# Neural-network predictions for known or invented materials (not first-principles results)

With ML-r2SCAN, we obtain for BiAlN2 [I-42d] (at a temperature of 300 K) a four-phonon scattering as a percentage of all scattering of heat-carrying phonons of 7.
With ML-r²SCAN and HSE06, we obtain for SrIrTeO6 [P312] a square of the maximum thickness-mode electromechanical coupling factor of 0.1 %.
Calculations on Li3MoN3 [Cc] with ML-r2SCAN yield a C12 of 52 GPa.
Calculations on Y2ScRu3 [Cmmm] with ML-r2SCAN yield a 700–1350 nm absorption cross section per volume of a sphere in water in the small-particle limit of 10 μm²/μm³.
With ML-GW (G0W0@r²SCAN), we obtain for TlYW2O8 [C2/c] a predicted smallest direct gap of 5.0 eV.
Calculations on Sm3Au3Ge4 [I-43d] with ML-r²SCAN+rVV10 and r²SCAN yield an electron polaron binding energy of 8 meV.
Calculations on AgTlF4 [I41/a] with ML-r2SCAN yield an energy offset between the first and second valence bands of 0.00 eV.
Calculations on La2MgAl5 [I4/mmm] with ML-r2SCAN yield an interband ε2 at 0.5 eV of 37.
With ML-r2SCAN, we obtain for Ca9Zr9SbP [I-43m] a ρ_calc of 3.9 g/cc.
With ML-r2SCAN, we obtain for ordered Y2RuGa0.5Al0.5 [R-3m] a smallest principal plasma frequency of 3.9 eV.
Calculations on Sr2Pd3Sn5 [Ibam] with ML-r2SCAN yield a wavelength of the reflectance dip of 456 nm.
With ML-r2SCAN, we obtain for MgCu2La4 [P2/m] an imaginary relative permittivity (2nk) at 633 nm of 18.